Properties predicted by machine learning for materials that may not exist

ML-HSE06 + SOC run on Mg₀.₃₇₅Hg₀.₆₂₅Te/Mg₀.₈₇₅Cd₀.₁₂₅Te interface, coherently strained to (110)-oriented CdTe (remark: this method failed a lab check) finished: ΔEv (Hg₀.₆₂₅Mg₀.₃₇₅Te relative to Cd₀.₁₂₅Mg₀.₈₇₅Te) = 0.65 eV